Note: every value here is a machine-learned estimate of the named method's result; none was calculated or measured. Some random noise has been added.

For the neutral-state binding energy for N at a site normally held by S immediately neighbouring one Ru atom adsorbed on the sheet in monolayer WS2, the ML-estimated HSE06 value is 2.7 eV.
The ML-estimated HSE06 prediction for the neutral-state binding energy of interstitial Zn in the first coordination shell of the Ga_Mg substitutional defect in MgO is about 3.0 eV.
ML-estimated HSE06 | a defect pair in Al2O3 (R-3c) with an extra Sc atom between lattice sites next to the Au interstitial | pair binding energy (energy of the isolated neutral defects minus that of the neutral pair) | 4.3 eV
Going by ML-estimated HSE06, the binding energy (drop in energy from two distant neutral defects to one neutral pair) for the nearest-neighbour pair of Ta at an interstitial site and Pt substituting for Ge in rutile GeO2 should be about 3.38 eV.
The short answer is that the ML-estimated HSE06 defect-pair binding energy for a single O vacancy paired with a single H interstitial at nearest-neighbour distance in SnO2 (remark: all defects neutral) is 0.9 eV.
[ML-estimated HSE06] The neutral-state binding energy for a defect pair in wurtzite AlN with substitutional Sb on the Al site next to one B atom in place of a host Al atom is 1.6 eV.
The ML-estimated HSE06 association energy (energy released on pairing, with all species neutral) for a complex of an extra Mo atom between lattice sites and an extra Sc atom between lattice sites at nearest-neighbour separation in zinc-blende BAs is 1.32 eV.
With the ML-estimated HSE06 functional, the defect-defect binding energy for a single Nb interstitial and Cr substituting for Zn in adjacent positions in the ZnSe (F-43m) lattice (remark: all defects neutral) works out to 3.07 eV.
For the binding energy (neutral pair relative to its separate neutral parts, positive if bound) of the Pd_i defect and interstitial vanadium side by side in InP, ML-estimated HSE06 yields 1.5 eV.
With ML-estimated HSE06, the pair dissociation energy (energy needed to split the neutral pair into isolated neutral defects) for one Sn atom in place of a host Mo atom and a single vanadium adatom side by side in monolayer MoSe2 is 2.7 eV.
The ML-estimated HSE06 result for the pair stabilization energy (energy saved by combining two neutral defects into a neutral complex) of interstitial Ag and the Te_O substitutional defect on neighbouring sites in Si2N2O (Cmc21) is about -0.1 eV.
With exchange and correlation described by ML-estimated HSE06, the pair binding energy for a complex of one Ca atom in place of a host Zr atom and the Si vacancy at nearest-neighbour separation in zircon, ZrSiO4 (remark: all defects neutral) is about 3.26 eV.
